Estimated by a model fitted to DFT

trigonal TiTe2(0001) grown on marcasite-type OsSb2(010) was studied in surrogate r2SCAN+rVV10 (remark: this method failed a lab check: work of separation), where its work of separation equals 0.38 J/m².

Within surrogate r2SCAN+rVV10, P-421c Pd4S(100) on Pm-3m TbMg(110) is found to have a work of separation of 3.76 J/m².

cubic HfN(100) grown on cubic RbGeI3(100) was studied in surrogate r2SCAN+rVV10 (remark: this method failed a lab check: work of separation), where its work of separation equals 1.03 J/m².

cubic C(110) grown on monoclinic HfS3(001) was studied in surrogate r2SCAN+rVV10, where its work of separation equals 0.67 J/m².

Within surrogate r2SCAN+rVV10, hexagonal Zr(0001) grown on rhombohedral NaHF2(01-12) (remark: this method failed a lab check: work of separation) is found to have a work of separation of 0.78 J/m².

Within surrogate r2SCAN+rVV10, orthorhombic SrSn(001) grown on orthorhombic AuSn4(110) is found to have a work of separation of 1.25 J/m².

Os(0001) on BaSO4(100) (baryte structure) was studied in surrogate r2SCAN+rVV10 (remark: this method failed a lab check: a work of adhesion's change between two substrates), where its work of separation equals 0.65 J/m².

cubic La(111) grown on 6H SiC(10-10) was studied in surrogate r2SCAN+rVV10 (remark: this method failed a lab check: work of separation), where its work of separation equals 3.54 J/m².

Within surrogate r2SCAN+rVV10, the NbSi2(11−21) (C40 type)–Cr(110) interface (remark: this method has passed no lab check, and failed one on pairs that react) is found to have a work of separation of 4.02 J/m².

Fm-3m Pt(100) on Pnma FeB(110) was studied in surrogate r2SCAN+rVV10, where its work of separation equals 4.55 J/m².

Within surrogate r2SCAN+rVV10, the LaInO3(100) (orthorhombic perovskite type)–Ba(110) interface (remark: this method failed a lab check: a work of adhesion's change between two substrates) is found to have a work of separation of 1.84 J/m².

tetragonal Ir3Si(110) grown on fcc Pd(111) was studied in surrogate r2SCAN+rVV10, where its work of separation equals 4.47 J/m².

Within surrogate r2SCAN+rVV10, P4/nmm SrTiN2(001) on I4/mmm Na2HgO2(001) is found to have a work of separation of 0.65 J/m².

Within surrogate r2SCAN+rVV10, monoclinic Ir4Si5(100) grown on hexagonal PdTe(0001) is found to have a work of separation of 2.25 J/m².

Within surrogate r2SCAN+rVV10, Fd-3m HfW2(111) on Fm-3m NdSb(100) is found to have a work of separation of 2.68 J/m².

tetragonal TiAl(101) grown on cubic Ba2MgWO6(110) was studied in surrogate r2SCAN+rVV10 (remark: this method failed a lab check: work of separation), where its work of separation equals 1.7 J/m².

hexagonal WC(10-10) grown on hexagonal ZrNi3(10-10) was studied in surrogate r2SCAN+rVV10, where its work of separation equals 4.95 J/m².

Within surrogate r2SCAN+rVV10, rhombohedral Ca2AsI(0001) grown on monoclinic As2S3(010) is found to have a work of separation of 0.16 J/m².

Within surrogate r2SCAN+rVV10, α-V2C(111) grown on L10 NbIr(101) is found to have a work of separation of 4.35 J/m².

Within surrogate r2SCAN+rVV10, cubic HfW2(111) grown on γ′-Cu3Al(100) is found to have a work of separation of 4.24 J/m².

Within surrogate r2SCAN+rVV10, Pnma TiSi(110) on Fm-3m Cs2PtCl6(110) (remark: this method failed a lab check: work of separation) is found to have a work of separation of 1.14 J/m².

Within surrogate r2SCAN+rVV10, cubic TmAu(110) grown on hexagonal Sm(0001) is found to have a work of separation of 2.25 J/m².

fcc Cu(100) grown on antifluorite Rh2P(110) was studied in surrogate r2SCAN+rVV10, where its work of separation equals 2.95 J/m².

cubic SrTl(111) grown on orthorhombic SiS2(100) was studied in surrogate r2SCAN+rVV10 (remark: this method failed a lab check: work of separation), where its work of separation equals 0.39 J/m².

Within surrogate r2SCAN+rVV10, body-centered tetragonal In(101) grown on tetragonal BaWO4(101) (remark: this method failed a lab check: work of separation) is found to have a work of separation of 0.42 J/m².

Within surrogate r2SCAN+rVV10, cubic CsF(100) grown on cubic CoAl2O4(100) is found to have a work of separation of 1.03 J/m².

Within surrogate r2SCAN+rVV10, monoclinic ScNbO4(110) grown on sillenite Bi12SiO20(110) is found to have a work of separation of 1.1 J/m².

Within surrogate r2SCAN+rVV10, trigonal CaO2H2(0001) grown on cubic ZrO2(111) is found to have a work of separation of 0.54 J/m².

Within surrogate r2SCAN+rVV10, cubic TiIr3(111) grown on tetragonal CdAs2(100) (remark: this method failed a lab check: work of separation) is found to have a work of separation of 2.25 J/m².

trigonal PtSe2(0001) grown on trigonal CaO2H2(0001) was studied in surrogate r2SCAN+rVV10 (remark: this method failed a lab check: work of separation), where its work of separation equals 0.33 J/m².

Within surrogate r2SCAN+rVV10, orthorhombic HfTe5(010) grown on hexagonal Zr5Ge3(0001) is found to have a work of separation of 1.86 J/m².

P63/mmc Ti2GaC(0001) on R-3 CaSnO3(01-12) was studied in surrogate r2SCAN+rVV10 (remark: this method failed a lab check: work of separation), where its work of separation equals 3.25 J/m².